At the ML-HSE level, a (100)-oriented NiSb$_{2}$O$_{4}$ surface (space group No. 91) (from the bulk band edges) shows an ionisation energy of 6.47 eV.
At the ML-r²SCAN level, the (011) surface of ZrNbO3N (space group P-1) (from the bulk band edges) shows an ionisation energy of 6.40 eV.
At the ML-r2SCAN+U level, a (12-1)-oriented Ca$_{2}$AsCrO$_{6}$ surface (space group No. 11) (from the bulk band edges) shows an ionisation energy of 5.79 eV.
According to ML-r2SCAN+rVV10, the (10-1) surface of Na2ZnSi2S6 (space group Cc) (from the bulk band edges) has an ionisation energy of 6.33 eV.
At the ML-r²SCAN level, the (001) surface of BiTa3O9 (space group P42/nmc) (from the bulk band edges) shows an ionisation energy of 6.36 eV.
At the ML-r2SCAN+U level, a (010)-oriented CoFeSc$_{2}$AlO$_{7}$ surface (space group No. 6) (from the bulk band edges) shows an ionisation energy of 5.36 eV.
At the ML-HSE level, the (10-1) surface of Sr6MnCdO8 (space group P21/m) (from the bulk band edges) shows an ionisation energy of 3.67 eV.
At the ML-r²SCAN level, a (105)-oriented Th$_{2}$ZrO$_{6}$ surface (space group No. 71) (from the bulk band edges) shows an ionisation energy of 6.41 eV.
According to ML-r²SCAN, a (01-15)-oriented NaMg$_{4}$As$_{3}$ surface (space group No. 166) (from the bulk band edges) has an ionisation energy of 4.01 eV.
At the ML-HSE level, a (10-14)-oriented NaLu$_{2}$HfCu$_{2}$F$_{15}$ surface (space group No. 194) (from the bulk band edges) shows an ionisation energy of 9.63 eV.
At the ML-r2SCAN+U level, a (010)-oriented SrNiO$_{2}$ surface (space group No. 63) (from the bulk band edges) shows an ionisation energy of 2.56 eV.
According to ML-HSE, the (112) surface of NaInSn2P4 (space group I-4) (from the bulk band edges) has an ionisation energy of 5.22 eV.
At the ML-r2SCAN+rVV10 level, the (010) surface of KCu7S4 (space group P1) (from the bulk band edges) shows an ionisation energy of 4.26 eV.
According to ML-HSE, a (110)-oriented SrZnF$_{5}$ surface (space group No. 15) (from the bulk band edges) has an ionisation energy of 9.26 eV.
According to ML-HSE, the (102) surface of CdY2GeAs4 (space group I-42m) (from the bulk band edges) has an ionisation energy of 4.67 eV.
At the ML-HSE level, the (101) surface of Na3CsAs2S7 (space group C2221) (from the bulk band edges) shows an ionisation energy of 5.82 eV.
At the ML-r²SCAN level, a (0001)-oriented TlBe$_{2}$(SbO$_{3}$)F$_{2}$ surface (space group No. 155) (from the bulk band edges) shows an ionisation energy of 5.66 eV.
At the ML-HSE level, a (100)-oriented NaSr$_{4}$Sb$_{3}$O$_{12}$ surface (space group No. 229) (from the bulk band edges) shows an ionisation energy of 5.51 eV.
At the ML-r2SCAN+U level, a (010)-oriented surface of cesium indium pyrophosphate (CsInP$_{2}$O$_{7}$) (space group No. 14) (from the bulk band edges) shows an ionisation energy of 7.35 eV.
At the ML-r2SCAN+rVV10 level, a (01-13)-oriented Mg$_{4}$Cd$_{4}$HgS$_{9}$ surface (space group No. 156) (from the bulk band edges) shows an ionisation energy of 5.99 eV.
According to ML-HSE, a (211)-oriented surface of CZTS (Cu$_{2}$ZnSnS$_{4}$) (space group No. 112) (from the bulk band edges) has an ionisation energy of 5.88 eV.
At the ML-HSE level, a (0001)-oriented Ba$_{4}$Mn$_{3}$Be$_{2}$O$_{12}$ surface (space group No. 160) (from the bulk band edges) shows an ionisation energy of 5.33 eV.
At the ML-HSE level, a (100)-oriented KSr(Fe$_{2}$O$_{4}$)F surface (space group No. 14) (from the bulk band edges) shows an ionisation energy of 5.40 eV.
According to ML-HSE, the (001) surface of LaAgSeO (space group P-1) (from the bulk band edges) has an ionisation energy of 5.74 eV.
At the ML-HSE level, a (100)-oriented surface of barium tellurate (BaTeO$_{4}$) (space group No. 62) (from the bulk band edges) shows an ionisation energy of 6.43 eV.
According to ML-HSE, a (11-1)-oriented Li$_{2}$Mg$_{2}$AlPO$_{7}$ surface (space group No. 13) (from the bulk band edges) has an ionisation energy of 7.05 eV.
At the ML-HSE level, a (001)-oriented Li$_{2}$(OH)I surface (space group No. 62) (from the bulk band edges) shows an ionisation energy of 7.03 eV.
At the ML-r²SCAN level, a (110)-oriented FeSn$_{22}$SbO$_{48}$ surface (space group No. 35) (from the bulk band edges) shows an ionisation energy of 7.80 eV.
At the ML-r²SCAN level, a (31-1)-oriented Ba$_{2}$PtIrO$_{6}$ surface (space group No. 12) (from the bulk band edges) shows an ionisation energy of 4.67 eV.
According to ML-HSE, the (110) surface of GaSiCN (space group Pmm2) (from the bulk band edges) has an ionisation energy of 5.80 eV.
At the ML-HSE level, the (311) surface of SrZnTeS (space group Fm-3m) (from the bulk band edges) shows an ionisation energy of 4.73 eV.
At the ML-HSE level, the (100) surface of NiZrF6 (space group P-1) (from the bulk band edges) shows an ionisation energy of 10.13 eV.